trigonal Zn₂MgN₂ [P3̄m1, trigonal] (300 K) was studied in ML-r2SCAN, where its median free path (heat carriers) equals 6 nm.
rhombohedral Ga₄Sc₂La₆Ca₃O₂₁ [R3, rhombohedral] (300 K) was studied in ML-r2SCAN, where its median free path (heat carriers) equals 12 nm.
cubic Sn₂MgO₄ [Fd3̄m, cubic] (300 K) was studied in ML-r2SCAN+U, where its median free path (heat carriers) equals 64 nm.
orthorhombic FeCd₂O₄ [Cmmm, orthorhombic] (300 K) was studied in ML-r2SCAN+U, where its median free path (heat carriers) equals 26 nm.